Estimates, from a fitted model

# ML-estimated bandgap [electronvolts]; ML-estimated volume per atom [Å³]; ML-estimated Debye temperature [K]; ML-estimated formation enthalpy [eV per atom]
Sn0.89Ge0.11Se is 0.85 26.6 190 -0.42
Ce2HfSe5 is 0.85 24.3 230 -1.95
PrCsSSe is 3.16 32.7 210 -2.07
Tb2Te2W3O18 is 3.31 13.13 370 -2.27
BaGa1.85In0.15Se4 is 2.91 28.7 210 -1.27
Lu2O2.92S0.08 is 5.44 14.17 390 -3.89
Ag8Se6Si is 1.09 21.9 150 -0.23
Zr0.4Ga0.6Te3 is 0.59 30.6 180 -0.55
Sr8.007Tb0.03Ge2.043Bi7.919Se24 is 0.71 28.4 190 -1.06
ScI2.9Br0.1O9 is 4.37 15.07 260 -1.00
Ga0.96Al0.04CuSe2 is 1.72 21.8 260 -0.59
Mg2P0.02Si0.98 is 0.85 21.3 580 -0.23
Sb6Te10Sn is 0.32 32.0 170 -0.16
C2/m Ba2TiCu2Se5 is 0.85 24.0 230 -1.38
GaAs0.95S0.05 is 1.41 22.6 340 -0.43
BaMnW3O8 is 1.04 12.34 360 -2.33